Approximate values from a learned model for materials that may not exist (not calculations):

When Pt2AuPd in Cmc21 is calculated with ML-r²SCAN, the free-carrier plasma frequency is 5.24 eV.